CdHoCsTe3 (Cmcm), 300 K by ML-r2SCAN+rVV10 => phonon frequency below which 90% of the heat is carried 80 cm⁻¹
Zr2PdSr3O9 (P-3m1), 300 K by ML-r²SCAN => phonon frequency below which 90% of the heat is carried 319 cm⁻¹
CdCr3Zn2Mg3O12 (P2), 300 K by ML-r2SCAN+U => phonon frequency below which 90% of the heat is carried 201 cm⁻¹
ErKO2 (R-3m), 300 K by ML-r²SCAN => phonon frequency below which 90% of the heat is carried 171 cm⁻¹
IrGd3Ca2O7 (I4_1/acd), 300 K by ML-r²SCAN => phonon frequency below which 90% of the heat is carried 219 cm⁻¹
In3HfP7 (P21/m), at 300 K by ML-r²SCAN => phonon frequency below which 90% of the heat is carried 128 cm⁻¹
CaNiF4 (Cmmm), at 300 K by ML-r2SCAN+U => phonon frequency below which 90% of the heat is carried 232 cm⁻¹
RbLi2AcSb2 (P-3m1), at 300 K by ML-r2SCAN+rVV10 => phonon frequency below which 90% of the heat is carried 82 cm⁻¹
Tl2HoO4I (P4/mmm), 300 K by ML-r²SCAN => phonon frequency below which 90% of the heat is carried 269 cm⁻¹
Sr2Se3 (Cmc2_1), 300 K by ML-r2SCAN+rVV10 => phonon frequency below which 90% of the heat is carried 113 cm⁻¹
Cu2Ge2P4Au2Se9 (P-1), 300 K by ML-r2SCAN+rVV10 => phonon frequency below which 90% of the heat is carried 107 cm⁻¹
NbEuSr2O6 (P2_1/c), 300 K by ML-r²SCAN => phonon frequency below which 90% of the heat is carried 177 cm⁻¹